Estimates, from a fitted model

Columns: ML-estimated energy gap [eV]; ML-estimated thermal conductivity [W/(cm K)]; ML-estimated incompressibility [GPa]; ML-estimated Debye temperature [K]; ML-estimated linear thermal expansivity [10⁻⁶ K⁻¹]
AlP0.6Sb0.4O4 is 5.82 0.0425 43 445 9
InGePSe is 1.13 0.062 37 219 9
Sr2Ge2PtO7 is 3.18 0.0216 90 342 10
WSO4 is 3.33 0.0346 33 271 16
Ba3BiS4Cl is 2.19 0.0066 37 205 17
Tl2Zr(AsO3)2 is 3.07 0.0115 42 237 17
Al0.9Ga0.03Sb0.97P0.1 is 1.41 0.088 59 297 4.7
Pr3In2Cl3O7 is 3.90 0.0284 80 306 11
Cs6Sc2Tl2Te3Se4 is 2.14 0.00422 16 117 24
Cs2HgS2 is 3.31 0.0063 16 118 27
K2Mg3Te4 is 3.08 0.0126 22 176 21
Sn2SbS0.92Se1.08I3 is 1.55 0.00459 21 143 22
SrCa2P2O8 is 7.38 0.0210 90 504 13
Cd6Ga2PtSe11 is 1.62 0.0104 45 194 9
HgAgBrO is 2.22 0.0079 38 113 18
Rb4PbI6 is 3.24 0.00377 10 103 38
Cu0.881Ga5.544S6.5145Se1.0605 is 2.49 0.0250 59 303 9
Sb2SeO6F4 is 4.01 0.0205 29 268 21
InP0.8Sb0.2 is 0.91 0.091 63 269 4.8
CaNa2Ta2Te7 is 0.56 0.0057 26 151 21
B(CuSe)3 is 1.66 0.0141 59 225 13
Na6Ta0.68Nb3.32S25 is 1.90 0.0124 22 238 23
Dy2MnNiO6 is 1.65 0.0267 190 439 10
Cd0.95Hg0.05S is 2.23 0.058 60 211 3.4
Zn5In4Te4Se7 is 1.85 0.0178 40 200 9
CoCSN is 2.38 0.076 49 329 14
Tl4GeTe3 is 0.35 0.00472 27 122 21
Pb0.9Ba0.1TiO3 is 3.61 0.0221 78 319 6.5
Zr2Ga6Si3Te14 is 0.58 0.0082 27 185 15
SrAg2GeSe4 is 1.38 0.0051 41 176 15
Tl0.06Cu1.94SnHgS4 is 0.94 0.0159 67 240 8
LiErS2 is 3.59 0.0301 53 313 16